Estimates for ideal, clean interfaces

{"compound": "La2BiO2(103) [I4/mmm]/MgAg(100) [Pm-3m]", "method": "estimated r²SCAN+rVV10", "work of separation [J/m²]": 1.32}